VPd2 deposited on InGaP2(001)
functional: ML-r2SCAN with HSE06 band edges
remark: this method failed a lab check
n-type SBH: 0.9 eV

NiAs2 deposited on α-Ga2O3(0001)
functional: ML-r2SCAN with HSE06 band edges
remark: this method failed a lab check
n-type SBH: 1.9 eV

PdZn deposited on AlGaN2(0001)
functional: ML-r2SCAN with HSE06 band edges
remark: this method failed a lab check
n-type SBH: 1.9 eV

TiGa3 on Ga2AsSb(001)
functional: ML-r2SCAN with HSE06 band edges
remark: this method failed a lab check
n-type SBH: 0.1 eV

Hf2Cu on SiGe(110)
functional: ML-r2SCAN with HSE06 band edges
remark: this method failed a lab check
n-type SBH: 0.5 eV

NbN deposited on 4H-SiC(0001)
functional: ML-r2SCAN with HSE06 band edges
remark: this method failed a lab check
n-type SBH: 1.5 eV

LaGa2 deposited on SiGe(100)
functional: ML-r2SCAN with HSE06 band edges
remark: this method failed a lab check
n-type SBH: 0.4 eV

La4Rh3 deposited on 4H-SiC(0001)
functional: ML-r2SCAN with HSE06 band edges
remark: this method failed a lab check
n-type SBH: 1.1 eV

MoIr deposited on GaN(10-10)
functional: ML-r2SCAN with HSE06 band edges
remark: this method failed a lab check
n-type SBH: 1.1 eV

V3Si deposited on AlN(0001)
functional: ML-r2SCAN with HSE06 band edges
remark: this method failed a lab check
n-type SBH: 2.2 eV

Pt5Ga3 deposited on Si(111), with interfacial Ir
functional: ML-r2SCAN with HSE06 band edges
remark: this method failed a lab check
n-type SBH: 0.7 eV

Os on 6H-SiC(0001)
functional: ML-r2SCAN with HSE06 band edges
remark: this method failed a lab check
n-type SBH: 1.9 eV

Y2Au deposited on SiGe(110)
functional: ML-r2SCAN with HSE06 band edges
remark: this method failed a lab check
n-type SBH: 0.5 eV

AuSn deposited on AlGaN2(10-10)
functional: ML-r2SCAN with HSE06 band edges
remark: this method failed a lab check
n-type SBH: 1.9 eV

Nb6C5 deposited on AlGaN2(10-10)
functional: ML-r2SCAN with HSE06 band edges
remark: this method failed a lab check
n-type SBH: 1.6 eV

HfNi2Ga deposited on O-terminated diamond(111)
functional: ML-r2SCAN with HSE06 band edges
remark: this method failed a lab check
n-type SBH: 3.8 eV

MoB deposited on β-Ga2O3(-201)
functional: ML-r2SCAN with HSE06 band edges
remark: this method failed a lab check
n-type SBH: 0.1 eV

PdSn4 deposited on AlGaN2(10-10)
functional: ML-r2SCAN with HSE06 band edges
remark: this method failed a lab check
n-type SBH: 1.9 eV

VRh deposited on F-terminated diamond(100)
functional: ML-r2SCAN with HSE06 band edges
remark: this method failed a lab check
n-type SBH: 0.9 eV

GdB6 deposited on GaN(000-1)
functional: ML-r2SCAN with HSE06 band edges
remark: this method failed a lab check; 4f levels left out
n-type SBH: 0.5 eV

La3Sn7 on SiGe(110)
functional: ML-r2SCAN with HSE06 band edges
remark: this method failed a lab check
n-type SBH: 0.8 eV

ScCo on SiGe(001)
functional: ML-r2SCAN with HSE06 band edges
remark: this method failed a lab check
n-type SBH: 0.3 eV

Sc3RuC4 deposited on AlN(10-10)
functional: ML-r2SCAN with HSE06 band edges
remark: this method failed a lab check
n-type SBH: 2.6 eV

RhPb on 4H-SiC(000-1)
functional: ML-r2SCAN with HSE06 band edges
remark: this method failed a lab check
n-type SBH: 1.3 eV

W2B deposited on BAs(110)
functional: ML-r2SCAN with HSE06 band edges
remark: this method failed a lab check
n-type SBH: 1.3 eV

CaAl2 on 3C-SiC(001)
functional: ML-r2SCAN with HSE06 band edges
remark: this method failed a lab check
n-type SBH: 0.4 eV

YNi deposited on Ga2AsSb(001)
functional: ML-r2SCAN with HSE06 band edges
remark: this method failed a lab check
n-type SBH: -0.1 eV

TiSe deposited on GaAs(100)
functional: ML-r2SCAN with HSE06 band edges
remark: this method failed a lab check
n-type SBH: 0.8 eV

Pd5B2 deposited on Si(111), with interfacial La
functional: ML-r2SCAN with HSE06 band edges
remark: this method failed a lab check
n-type SBH: 0.5 eV

Ti3Ir on O-terminated diamond(001)
functional: ML-r2SCAN with HSE06 band edges
remark: this method failed a lab check
n-type SBH: 3.0 eV

Mg2La deposited on CdS(10-10)
functional: ML-r2SCAN with HSE06 band edges
remark: this method failed a lab check
n-type SBH: -0.2 eV

ScCu on SiGe(110)
functional: ML-r2SCAN with HSE06 band edges
remark: this method failed a lab check
n-type SBH: 0.5 eV